CdSnAsP (I212121) / ML-r²SCAN+rVV10 / mean electron effective mass: 0.052 m_e
LiAgTcBr6 (P-31c) / ML-r²SCAN+rVV10 / mean electron effective mass: 4.1 m_e
Cs3GaTe4H4 (C2/m) / ML-r²SCAN+rVV10 / estimated band gap: 1.96 eV
a-Si0.9P0.1O1.76N0.2–1L WS2 interface / ML-r²SCAN with hybrid band edges (remark: a learned potential made the glass; this method failed a lab check) / electron barrier: 2.67 eV
Ba3TaF11 (Fmmm) / ML-r²SCAN+rVV10 / mean electron effective mass: 22.2 m_e
MnNiGa2 (P4/mmm), Mn and Ni on each other's sites, charge: 0 / ML-r2SCAN meta-GGA / energy to exchange two nearby atoms: 0.45 eV
amorphous tin-antimony-selenium (13 at.% Sn, 44 at.% Sb and 43 at.% Se) / ML-r2SCAN meta-GGA (remark: a learned potential made the glass) / static dielectric constant: 37.9
Ag3PS4 (Pmn21), N on S's site, in the growth that favours it most / ML-r²SCAN with HSE06 band edges (remark: further charges may be stable) / formation energy with Fermi level in mid gap: 1.93 eV
SiAs2 (2L) / ML-r²SCAN+rVV10 (remark: this method failed a lab check) / work of separation: 0.291 J/m²
La5Hg3O (P4/mmm) / ML-HSE06 hybrid DFT / estimated band gap: 0.00 eV
CaCuAs2O4 (Cccm), Cu vacancy / ML-r²SCAN with HSE06 band edges (remark: further charges may be stable) / transition level above valence band (0/-1): 0.45 eV
WN2 (P63/mmc), at 300 K / ML-r2SCAN meta-GGA / isotopically pure lattice thermal conductivity: 227 W/(m K)
LaZn2Ga2 (I4/mmm) / ML-r2SCAN meta-GGA / estimated band gap: 0.00 eV
MgZr2 (R-3m), (10-14) face / ML-r²SCAN+rVV10 / surface energy: 1.62 J/m2
amorphous Al67Ta27La6 oxide / ML-r²SCAN with HSE06's shift (remark: a learned potential made the glass; this method failed a lab check) / estimated Tauc gap: 5.10 eV
ScPt5In (P4/mmm) / ML-DFT-LDA / bulk modulus: 218 GPa
Sr4O(PO4)2 (P21) / ML-r2SCAN meta-GGA / electronic permittivity: 2.80
a-Si26.4Na8.9B4.7P2.6O31N26.4 / ML-r²SCAN+rVV10 (remark: a learned potential made the glass) / density: 2.57 g/cm³
Ir2P7 (C2/m) / ML-r2SCAN meta-GGA / electronic permittivity: 14.8
interface of LaScO3 with AgSb0.75Nb0.25O3 on LSAT(001) / an ML model of a dielectric-dependent hybrid + spin-orbit coupling (remark: this method failed a lab check) / hole barrier from the first layer into the second: -0.47 eV
BaMgS2 (P4/mmm) / ML-r2SCAN meta-GGA / hole mass: 0.79 m_e
Na2Cr2HfS6 (C2/m) / ML-r2SCAN meta-GGA / mean lattice thermal conductivity with one isotope of each element at 300 K by the Boltzmann equation in r2SCAN: 3.8 W/(m K)
amorphous silicon-arsenic-antimony-sulfur (15 at.% Si, 16 at.% As, 18 at.% Sb and 51 at.% S) / ML-r²SCAN+D3 (remark: a learned potential made the glass) / formation energy: -0.33 eV/atom
BPS4 (I222), B vacancy / ML-r²SCAN+rVV10 with HSE06 band edges (remark: further charges may be stable) / transition level above valence band (0/-1): 0.94 eV